Estimates for ideal, clean interfaces

Calculations on fcc Cu(111) with a cubic ZrB12(100) overlayer with ML-predicted r²SCAN+rVV10 yield a W_sep of 3.01 J/m2.
With ML-predicted r²SCAN+rVV10, we obtain for cubic AgCl(110) with a body-centered cubic W(111) overlayer (remark: this method failed a lab check: work of separation) a W_sep of 2.23 J/m2.
Calculations on tetragonal Ta2Se(001) with a β-DyH2(110) overlayer with ML-predicted r²SCAN+rVV10 yield a W_sep of 0.86 J/m2.
With ML-predicted r²SCAN+rVV10, we obtain for trigonal CaZn2As2(0001) with a t-ZrO2(001) overlayer a W_sep of 0.85 J/m2.
Calculations on tetragonal Sr2TiO4(001) with a trigonal SnSe2(0001) overlayer with ML-predicted r²SCAN+rVV10 yield a W_sep of 0.41 J/m2.
Calculations on cubic LaB6(111) with a cubic YB6(111) overlayer with ML-predicted r²SCAN+rVV10 yield a W_sep of 3.38 J/m2.
Calculations on rhombohedral AgInO2(01-12) with a NaCl-type NaI(100) overlayer with ML-predicted r²SCAN+rVV10 yield a W_sep of 0.48 J/m2.
Calculations on Co2Si-type Ni2Ge(100) with a cubic Laves phase LuIr2(100) overlayer with ML-predicted r²SCAN+rVV10 yield a W_sep of 3.79 J/m2.
With ML-predicted r²SCAN+rVV10, we obtain for K(110) on Ti-ended Ti2SnC(0001) (211 MAX structure) (remark: this method has passed no lab check, and failed one on pairs that react) a W_sep of 0.92 J/m2.
With ML-predicted r²SCAN+rVV10, we obtain for orthorhombic Rb2S5(001) with a cubic Li2AgSb(100) overlayer a W_sep of 0.83 J/m2.
With ML-predicted r²SCAN+rVV10, we obtain for trigonal GaPO4(10-10) with a tetragonal Zr9S2(101) overlayer (remark: this method failed a lab check: work of separation) a W_sep of 2.2 J/m2.
With ML-predicted r²SCAN+rVV10, we obtain for the SnO2(101)–Ba(110) interface (remark: this method failed a lab check: a work of adhesion's change between two substrates) a W_sep of 3.55 J/m2.
Calculations on B2 NdZn(100) with a NaCl-type InTe(110) overlayer with ML-predicted r²SCAN+rVV10 yield a W_sep of 2 J/m2.
With ML-predicted r²SCAN+rVV10, we obtain for cubic LaH2(111) with a B32 LiGa(111) overlayer a W_sep of 1 J/m2.
Calculations on rhombohedral MoS2(0001) with an orthorhombic CaZrO3(100) overlayer with ML-predicted r²SCAN+rVV10 yield a W_sep of 0.46 J/m2.
With ML-predicted r²SCAN+rVV10, we obtain for the Li2O(110)–Ag(001) interface (remark: this method failed a lab check: a work of adhesion's change between two substrates) a W_sep of 0.81 J/m2.